Calculated results with some random noise added

{"compound": "HfZrO4", "space_group": "Pc", "system": "C on O's site next to Y on Hf's site, an ordered alloy", "method": "approximate HSE06", "binding energy Eb (> 0 is attractive) for C_O⁻ + Y_Hf⁻ ⇌ (C_O–Y_Hf)²⁻ [eV]": -0.16}
{"compound": "alpha-Al2O3", "space_group": "R-3c", "system": "C on Al's site next to Hf on Al's site", "method": "approximate HSE06", "remark": "C_Al–Hf_Al(0) has rearranged away from the named sites", "trap level Et − Ev (0/2+) [eV]": 4.36}
{"compound": "monoclinic ZrO2", "space_group": "P21/c", "system": "defect pair of Zr-site Mg and Zr-site Nb (Mg_Zr–Nb_Zr)", "method": "approximate HSE06", "binding energy Eb (> 0 is attractive) for Mg_Zr²⁻ + Nb_Zr⁻ ⇌ (Mg_Zr–Nb_Zr)³⁻ [eV]": -0.7}
{"compound": "α-quartz SiO2", "space_group": "P3221", "system": "defect pair of Si-site Mg and O-site S (Mg_Si–S_O)", "method": "approximate HSE06", "remark": "the host may rearrange around Mg_Si(0)", "binding energy Eb (> 0 is attractive) for neutral defects [eV]": 3.51}
{"compound": "baddeleyite-type HfO2", "system": "defect pair of Hf-site Si and Hf-site Ti (Si_Hf–Ti_Hf)", "method": "approximate HSE06", "remark": "the host may rearrange around Si_Hf–Ti_Hf(+2)", "binding energy Eb (> 0 is attractive) for Si_Hf⁺ + Ti_Hf⁺ ⇌ (Si_Hf–Ti_Hf)²⁺ [eV]": 0.55}
{"compound": "4H-SiC", "system": "C-site F (F_C)", "method": "approximate HSE06", "trap depth Ec − Et (-/0) [eV]": 0.16}
{"compound": "diamond cubic Si", "space_group": "Fd-3m", "system": "Al–vacancy pair (Al_Si–V_Si)", "method": "approximate HSE06", "remark": "the host may rearrange around v_Si(-2)", "binding energy Eb (> 0 is attractive) for n-type limit, EF = Ec [eV]": 0.81}
{"compound": "hexagonal GaN", "system": "defect pair of N-site F and F at an interstitial site (F_N–F_i)", "method": "approximate HSE06", "remark": "F_i can rearrange into a lower defect", "binding energy Eb (> 0 is attractive) for F_N²⁺ + F_i⁻ ⇌ (F_N–F_i)⁺ [eV]": 2.91}